# Neural-network predictions (not simulated directly)

When rhombohedral Ni8Sn7Si(BO3)16 (R-3) is calculated with ML-r2SCAN+U and HSE06, the ε∞ is 3.37. We ran ML-DFT-r2SCAN on TiZn2Sn (P4/mmm) and found that its plasma frequency is 4.81 eV. We ran ML-DFT-r2SCAN on trigonal GdNi4B(10-11) (P-3m1) and found that its adsorption energy E_ads of O at the r2SCAN level is -1.77 eV. When monoclinic ScW2O6 (P21/c) is calculated with ML-DFT-r2SCAN, the shear elastic modulus is 106 GPa. When the Si0.9375Ge0.0625/Si heterojunction grown on Si0.5Ge0.5(001) is calculated with ML-HSE06+SOC (remark: this method failed a lab check), the VBO (Si0.9375Ge0.0625 relative to Si) is 0.03 eV. We ran ML-DFT-r2SCAN on cubic ThURe4(111) (F-43m) and found that its vacuum work function is 2.89 eV. When the point defect O_Se in rhombohedral ZnBeSe2 (R3m) is calculated with an ML model of the study of a defect (r2SCAN, against HSE06's band edges, with one trapped carrier's self-interaction removed) (remark: further charges may be stable), the E_form (mid-gap Fermi level, growth conditions favoring the defect) is 2.28 eV. We ran ML-DFT-r2SCAN on trigonal Sr3HfCo2O9(10-10) (P-3m1) and found that its surface energy is 1.21 J/m^2. When tetragonal TiH2(101) with a δ-NbN(100) overlayer is calculated with ML-r2SCAN+rVV10 (remark: this method failed a lab check), the ideal work of separation (W_sep) is 2.20 J/m^2. We ran ML-r2SCAN+rVV10 with HSE06 band edges on monolayer α-In2Se3 (tetrahedral In down) on Td-WTe2 (remark: this method failed a lab check) and found that its n-type Schottky barrier height is 0.74 eV. We ran ML-DFT-r2SCAN on orthorhombic Rb2LiVO4 (Cmc21) and found that its high-frequency dielectric constant ε∞ (r2SCAN) is 2.74. We ran ML-DFT-HSE06 on tetragonal Cs2TlBS4 (I-4) and found that its predicted VBM–CBM gap is 2.54 eV. We ran ML-DFT-r2SCAN on the Au host with Tl solute at T = 800 K and found that its intergranular segregation free energy is -0.37 eV. When hexagonal Si3N4(10-10) with a SiO2(100) (P41212) overlayer is calculated with ML-r2SCAN+rVV10 (remark: this method failed a lab check), the ideal work of separation (W_sep) is 3.33 J/m^2. We ran ML-DFT-r2SCAN on CdHf on amorphous ZrO2 (remark: a learned potential made the glass) and found that its ideal work of separation with unrelaxed surfaces is 2.24 J/m^2. We ran ML-DFT-r2SCAN on La2HfN2 (R-3m) and found that its ΔHf is -1.35 eV atom⁻¹.